Q: What does ML-r2SCAN give for CaSr5Mg6 (Immm, #71)?
A: The modulus of elasticity in tension is 31.4 GPa.

Task: estimate the ML-r2SCAN result for Ca3AuSi4 (P-6, #174).
Answer: interband part of Im ε(ω) at a photon energy of 1.5 eV 10.8